Surrogate-model predictions

Formula	Theory	Remark	Result
Pm-3m YZn(100) on top of Pnma Ru4Si3(001)	ML-r2SCAN+rVV10	-	work of separation (WoS) 3.4 J/m^2
P63/mmc Sm(0001) on Fd-3m Ti2C(100)	ML-r2SCAN+rVV10	-	work of separation (WoS) 2.5 J/m^2
P-3m1 Co2AlSi2(0001) on top of Immm RbO(011)	ML-r2SCAN+rVV10	this method failed a lab check: work of separation	work of separation (WoS) 0.6 J/m^2
P63/mmc Zn(0001) on Fd-3m Gd2Ti2O7(100)	ML-r2SCAN+rVV10	this method failed a lab check: work of separation	work of separation (WoS) 0.6 J/m^2
P3_121 GaPO4(10-10) on top of P6_3/mmc BaNiO3(10-10)	ML-r2SCAN+rVV10	-	work of separation (WoS) 0.5 J/m^2
P6/mmm SrAg5(10-10) on P3121 BaZnO2(10-10)	ML-r2SCAN+rVV10	this method failed a lab check: work of separation	work of separation (WoS) 1.6 J/m^2
Fm-3m InTe(100) on top of C2/m Ni3Sn4(001)	ML-r2SCAN+rVV10	-	work of separation (WoS) 1 J/m^2
P4/mmm TiAl(001) on P63/mmc Ru(0001)	ML-r2SCAN+rVV10	-	work of separation (WoS) 5.7 J/m^2
Bi(0001) on YB2(10−11) (aluminium diboride structure)	ML-r2SCAN+rVV10	this method has passed no lab check, and failed one on pairs that react	interfacial cleavage energy 1.3 J/m^2
Fm-3m VN(100) on top of Pm-3m KMnF3(100)	ML-r2SCAN+rVV10	this method failed a lab check: work of separation	work of separation (WoS) 1.9 J/m^2
Pa-3 PdAs2(111) on top of Pm-3m LuPd(111)	ML-r2SCAN+rVV10	-	work of separation (WoS) 3.6 J/m^2
W(110) on ZnTiO3(10−14)	ML-r2SCAN+rVV10	this method failed a lab check: a work of adhesion's change between two substrates	interfacial cleavage energy 2.1 J/m^2
Pm-3m YPt3(100) on top of C2/m As2Te3(100)	ML-r2SCAN+rVV10	this method failed a lab check: work of separation	work of separation (WoS) 2.3 J/m^2
Fm-3m Pd(110) on top of Pnma SrRuO3(100)	ML-r2SCAN+rVV10	-	work of separation (WoS) 2.4 J/m^2
P6_3/mmc Tl(10-10) on top of Fm-3m Au(111)	ML-r2SCAN+rVV10	-	work of separation (WoS) 1.5 J/m^2
Fm-3m YB12(110) on top of Ama2 Sr2GeSe4(100)	ML-r2SCAN+rVV10	this method failed a lab check: work of separation	work of separation (WoS) 1.2 J/m^2